Estimated by a model fitted to DFT

crystal  symmetry  system  functional  migration barrier [eV]
lanthana  P-3m1  Bi_i migration, hexagonal, q=+3  estimated r2SCAN  1.32
copper(I) oxide  Pn-3m  Mo_i migration, cuprite, q=+2  ML-predicted r2SCAN  0.87
zinc(II) oxide  P63mc  Sr_i migration, wurtzite, q=+2  estimated r2SCAN  0.81
molybdenum disulphide  P63/mmc  Pt_i migration, bulk 2H, q=+2  ML-predicted r2SCAN  1.15
titanium mononitride  Fm-3m  Mn–vacancy pair moving on the N sublattice, rock-salt  surrogate r2SCAN  3.7
TiO2  P42/mnm  Mo migration by the interstitial mechanism, rutile, charge +3  estimated HSE06  1.78
BeO  P63mc  N migration by the interstitial mechanism, wurtzite, charge +3  surrogate r2SCAN  2.18
gallium(III) arsenide  F-43m  Fe_i migration, zinc-blende, q=+3  estimated r2SCAN  0.82